Machine-learning estimates, not calculations

RhTe(10-10)/AgInS2(110) was studied in surrogate r²SCAN+rVV10 (remark: this method failed a lab check: work of separation), where its work of separation equals 0.82 J m-2. Pm-3m TbHg(100) on P4/mmm TiAlN2(001) [rock salt (100)] was studied in surrogate r²SCAN+rVV10, where its work of separation equals 2.34 J m-2. Within surrogate r²SCAN+rVV10, I4/mcm Ta2Si(101) on I-42d AgAlTe2(101) (remark: this method failed a lab check: work of separation) is found to have a work of separation of 1.76 J m-2. Within surrogate r²SCAN+rVV10, Ta(111)/Pd2Ge(10-10) is found to have a work of separation of 4.43 J m-2. Within surrogate r²SCAN+rVV10, LaSe(100)/BaHCl(001) (remark: this method failed a lab check: work of separation) is found to have a work of separation of 0.84 J m-2. Within surrogate r²SCAN+rVV10, Fm-3m Pt(110) on Pnma YScO3(110) (remark: this method failed a lab check: work of separation) is found to have a work of separation of 1.65 J m-2. R-3m PdCoO2(01-12) on Fm-3m Co(110) was studied in surrogate r²SCAN+rVV10, where its work of separation equals 2.72 J m-2. TiSe2(0001)/RbH(100) was studied in surrogate r²SCAN+rVV10 (remark: this method failed a lab check: work of separation), where its work of separation equals 0.36 J m-2.